Estimates for ideal, clean interfaces

With surrogate r2SCAN+rVV10, we obtain for P6/mmm AlB2(10-12) on Pnma NiSi(111) a work per unit area to separate the interface into two free surfaces of 3.2 J m-2.
Calculations on the Ga(010)/TaN-terminated tungsten carbide-type TaN(10−11) interface with surrogate r2SCAN+rVV10 (remark: this method has passed no lab check, and failed one on pairs that react) yield a reversible work per unit area to separate the interface into two free surfaces of 2.4 J m-2.
With surrogate r2SCAN+rVV10, we obtain for R-3 MgPdF<sub>6</sub>(0001) covered by Fm-3m Cu(111) (remark: this method failed a lab check: work of separation) a work per unit area to separate the interface into two free surfaces of 2.5 J m-2.
Calculations on I-42d CuBS<sub>2</sub>(101) covered by I4<sub>1</sub>/a BaWO<sub>4</sub>(101) with surrogate r2SCAN+rVV10 yield a work per unit area to separate the interface into two free surfaces of 0.6 J m-2.
With surrogate r2SCAN+rVV10, we obtain for P4/mmm CuAu(110) on I4/mmm Rb2HgO2(001) (remark: this method failed a lab check: work of separation) a work per unit area to separate the interface into two free surfaces of 0.4 J m-2.
Calculations on P6<sub>3</sub>/mmc MoS<sub>2</sub>(0001) covered by Pmmn Cu<sub>3</sub>Al(021) with surrogate r2SCAN+rVV10 (remark: this method failed a lab check: work of separation) yield a work per unit area to separate the interface into two free surfaces of 0.7 J m-2.
Calculations on Cmcm ScGe(010) covered by Cmcm V<sub>2</sub>B<sub>3</sub>(111) with surrogate r2SCAN+rVV10 yield a work per unit area to separate the interface into two free surfaces of 2.6 J m-2.
Calculations on P6<sub>3</sub>/mmc InGaO<sub>3</sub>(0001) covered by Ccce AuSn<sub>4</sub>(001) with surrogate r2SCAN+rVV10 (remark: this method failed a lab check: work of separation) yield a work per unit area to separate the interface into two free surfaces of 0.9 J m-2.
Calculations on Pm-3m Po(100) covered by I4/mcm W<sub>5</sub>Si<sub>3</sub>(100) with surrogate r2SCAN+rVV10 yield a work per unit area to separate the interface into two free surfaces of 1.6 J m-2.
Calculations on Immm Na2PtO2(010) on P42/mnm MgH2(110) with surrogate r2SCAN+rVV10 yield a work per unit area to separate the interface into two free surfaces of 0.8 J m-2.
With surrogate r2SCAN+rVV10, we obtain for Fm-3m LiH(100) covered by I-42m Cu<sub>2</sub>HgSiTe<sub>4</sub>(001) a work per unit area to separate the interface into two free surfaces of 0.5 J m-2.
With surrogate r2SCAN+rVV10, we obtain for P6<sub>3</sub>/mmc PdTe(10-11) covered by P6<sub>3</sub>/mmc PtSn(10-10) a work per unit area to separate the interface into two free surfaces of 1.4 J m-2.